Surrogate-model predictions

cubic CoGa(110) on an orthorhombic Sb$_{2}$Se$_{3}$(100) substrate by estimated r2SCAN+rVV10 (remark: this method failed a lab check: work of separation) => W$_{sep}$ 0.9 J m⁻²
tetragonal CuAl$_{2}$(211) on a rhombohedral Sb(0001) substrate by estimated r2SCAN+rVV10 => W$_{sep}$ 0.88 J m⁻²
Fm-3m TiC(100) on F-43m InAs(100) by estimated r2SCAN+rVV10 (remark: this method failed a lab check: work of separation) => W$_{sep}$ 1.06 J m⁻²
orthorhombic BeSiN$_{2}$(010) on a tetragonal BaTe$_{3}$(100) substrate by estimated r2SCAN+rVV10 => W$_{sep}$ 0.48 J m⁻²
hexagonal Sm(0001) on a cubic Sr$_{3}$SnO(100) substrate by estimated r2SCAN+rVV10 => W$_{sep}$ 1.51 J m⁻²
Pm-3m ErMg(111) on I4/mcm Ir3Si(101) by estimated r2SCAN+rVV10 => W$_{sep}$ 4.38 J m⁻²
Pnma Cr3C2(001) on I-42m Cu2CdGeTe4(001) by estimated r2SCAN+rVV10 (remark: this method failed a lab check: work of separation) => W$_{sep}$ 2.13 J m⁻²
TiN(001) on Al-ended Nb2AlC(0001) (211 MAX structure) by estimated r2SCAN+rVV10 (remark: this method has passed no lab check, and failed one on pairs that react) => W$_{sep}$ 1.69 J m⁻²
cubic Mo$_{3}$Si(100) on a trigonal MgBe$_{2}$N$_{2}$(0001) substrate by estimated r2SCAN+rVV10 (remark: this method failed a lab check: work of separation) => W$_{sep}$ 1.46 J m⁻²
orthorhombic BeSiN$_{2}$(010) on a cubic Rb$_{2}$Te(111) substrate by estimated r2SCAN+rVV10 => W$_{sep}$ 0.52 J m⁻²
tetragonal Nb$_{3}$B$_{2}$(100) on a WC-type MoP(10$\bar{1}$1) substrate by estimated r2SCAN+rVV10 => W$_{sep}$ 4.07 J m⁻²
P21/m MoTe2(001) on C2/m Ni3Sn4(20-1) by estimated r2SCAN+rVV10 => W$_{sep}$ 0.7 J m⁻²